A fitted model's guesses (not simulated directly):

Calculations on non-crystalline As₀.₂₆Te₀.₄₄Se₀.₃ with ML-r2SCAN+rVV10 (remark: a learned potential made the glass) yield a density of 5.10 g/cm³. With ML-r2SCAN+rVV10, we obtain for Fe₂Bi₂Au₄I₈O₂₉ (No. 2) (at T = 300 K) an isotopically pure lattice thermal conductivity of 1.27 W/(m K). With ML-HSE, we obtain for amorphous Ta46Sb34Al20 oxynitride with 35% N (remark: a learned potential made the glass) a predicted gap with tail states of 3.07 eV. Calculations on BiNiSbO₆ (No. 102) with ML-r2SCAN+U yield a mean electron mass of 0.268 m_e. With ML-r2SCAN+rVV10 with HSE06 band edges, we obtain for the NbS₂/single-layer WS₂ contact (remark: this method failed a lab check) an electron barrier of 1.98 eV. With ML-PBEsol+U, we obtain for AlSiO₂N (No. 29) (remark: without LO-TO splitting) a top optical phonon of 1079 cm-1. With ML-r²SCAN, we obtain for SrCrMnP₂ (No. 12) a bulk modulus of 56 GPa. With ML-r2SCAN and r2SCAN+rVV10, we obtain for zirconium(IV) bromide (No. 13) a static permittivity of 6.40. With ML-r2SCAN+D3, we obtain for amorphous Ge22As11S44Si23 (remark: a learned potential made the glass) a formation energy of -0.29 eV/atom. Calculations on Mg3Zr2Sc3Ga8 (P4/mmm) with ML-LDA yield a bulk modulus of 88 GPa. With ML-r²SCAN, we obtain for Sr₂Zr₆In₂SnPRh₆ (No. 59) a plasma frequency of 2.47 eV. With an ML model of a learned potential, we obtain for non-crystalline Si₀.₄₇Sr₀.₂₉Al₀.₂₄O₁.₅₉ a density of 3.10 g/cm³.